Surrogate-model predictions for known or invented materials (not simulated directly).

Task: estimate the ML-HSE06 with spin–orbit coupling result for the interface of Ge₀.₉₆₈₇₅Si₀.₀₃₁₂₅ with AlP₀.₁₈₇₅As₀.₈₁₂₅ on a (110) GaAs substrate (remark: this method failed a lab check).
Answer: electron barrier from the first layer into the second -0.06 eV

Q: What does ML-DFT-HSE06 give for Mo3S7 (C2)?
A: The estimated band gap is 1.70 eV.

Q: What does ML-r²SCAN on a learned potential's paths give for migration of the nitrogen vacancy in orthorhombic Ba₄N₂₃V₁₄ (Cmmm, No. 65) (path: the easiest)?
A: The migration barrier is 1.50 eV.

Q: What does ML-r²SCAN+rVV10 give for tetragonal KNa₂O₄P (P-42₁c, No. 114) (absolute temperature 300 K)?
A: The isotopically pure lattice thermal conductivity is 1.43 W/(m K).

Task: estimate the ML-r²SCAN+rVV10 with HSE06 band edges result for Ama2 Sr2SnS4(010) on F-43m CdTe(110).
Answer: valence offset (film less substrate) -0.92 eV

Task: estimate the ML-DFT-r2SCAN result for tetragonal GaPRu₂ (P4/mmm, No. 123).
Answer: bulk modulus 243 GPa

Q: What does ML-r²SCAN+rVV10 give for W(110) bonded to wolframite-type InTaO₄(010) (remark: this method failed a lab check)?
A: The work of separation is 2.19 J/m².

Q: What does ML-r²SCAN+U give for Li4CrCoReO7 (P21/m) (remark: without LO-TO splitting)?
A: The top optical phonon is 749 cm-1.

Task: estimate the ML-DFT-HSE06 result for MgCu3O9 (C2/c).
Answer: electronic permittivity 4.78

Q: What does ML-r²SCAN+rVV10 with HSE06 band edges give for P41212 Ti5Si4(100) on F-43m CuCl(110) (remark: this method failed a lab check)?
A: The electron barrier is 1.13 eV.

Task: estimate the ML-r²SCAN+rVV10 result for triclinic copper(II) hexafluoroantimonate (P-1, No. 2).
Answer: shear modulus 16.5 GPa

Q: What does ML-r²SCAN+rVV10 give for Sc6Si2SbTe3 (Cm)?
A: The bulk modulus is 73 GPa.

Task: estimate the ML-r²SCAN with HSE06's shift result for amorphous 93.8HfO₂-4.2Al₂O₃-2.1SiO₂ (mol%) (remark: a learned potential made the glass; this method failed a lab check).
Answer: estimated Tauc gap 5.53 eV

Q: What does ML-r²SCAN with HSE06 band edges give for a nitrogen-on-sulfur antisite in triclinic Ga₁₇N₃S₂₁ (P1, No. 1) (remark: further charges may be stable)?
A: The transition level above valence band (0/-1) is 0.64 eV.

Q: What does ML-DFT-r2SCAN give for monoclinic Ag₂Sc₅ (111) (C2/c, No. 15)?
A: The surface energy is 1.35 J/m2.

Q: What does ML-r²SCAN with HSE06 band edges give for Cl on O's site in YW2SbO9 (C2/c) (in the growth that favours it most) (remark: further charges may be stable)?
A: The formation energy with Fermi level in mid gap is 1.07 eV.

Task: estimate the ML-r²SCAN+rVV10 result for bilayer TaNiSe₅ (remark: this method failed a lab check).
Answer: work of separation 0.346 J/m²

Task: estimate the ML-DFT-r2SCAN result for trigonal BaCaO₁₂Sn₂W₂ (P312, No. 149) (temperature: 300).
Answer: mean lattice thermal conductivity with one isotope of each element at 300 K by the Boltzmann equation in r2SCAN 2.74 W/(m K)

Task: estimate the ML-DFT-r2SCAN result for triclinic K₂NaPaTe₄ (P1, No. 1).
Answer: hole mass 2.27 m_e

Q: What does ML-DFT-r2SCAN give for the a-SiO₂/crystalline MoVN₂ interface (remark: a learned potential made the glass; this method failed a lab check)?
A: The effective work function is 3.84 eV.

Q: What does ML-r²SCAN+U give for BaNd2CoO5 (Immm)?
A: The hole mass is 5.4 m_e.

Q: What does ML-DFT-r2SCAN give for rhombohedral NaO₃Pt₂ (R-3m, No. 166) (remark: without LO-TO splitting)?
A: The top optical phonon is 582 cm-1.

Task: estimate the ML-r²SCAN+rVV10 result for monoclinic C₁₅H₉F₅N₂O (C2, No. 5) (remark: without LO-TO splitting).
Answer: top optical phonon 3133 cm-1

Task: estimate the ML-r²SCAN0 result for hexagonal KSe₂Y (P6₃/mmc, No. 194).
Answer: static permittivity 10.2